{"formula": "amorphous Ta55La25Si20 oxide", "xc": "ML-DFT (r2SCAN)", "remark": "a learned potential made the glass", "predicted electronic band gap taking tail states into account [eV]": 3.91}
{"formula": "Si-S-Te-Pt glass (31 at.% S, 21 at.% Te and 9 at.% Pt, balance Si)", "xc": "ML-hybrid DFT (HSE06)", "remark": "a learned potential made the glass", "predicted gap without tail states [eV]": 2.29}